Formula  Space group  Functional  E_form [eV atom⁻¹]
Bi₃In₉Mg₂Te₂₂Zn₂  No. 123  ML-r²SCAN  -0.43
Sc2PdO4  Cmce  ML-r²SCAN  -2.78